ML estimates for known or invented materials:

According to ML-HSE06+D3, PdZn₃(OH)S₃Cl [P2₁/m] has an enthalpy of formation of -0.93 eV per atom.